Crystal & Symmetry & Functional & Remark & Result \\
\hline
KLiTiF₆ & P312 & ML-HSE06 & - & ε∞ 1.98 \\
NdSi3OsPd12Au3 & I4mm & ML-r²SCAN & - & ρ(300 K) 26.1 μΩ·cm \\
Ga–La–B–O glass (32 at.% Ga, 4.8 at.% La, 3.2 at.% B and 60 at.% O) & - & ML-r²SCAN & a learned potential made the glass & static relative permittivity 12.4 \\
MgGaPS & P3m1 & ML-r²SCAN & - & high-frequency dielectric constant ε∞ (r2SCAN) 6.09 \\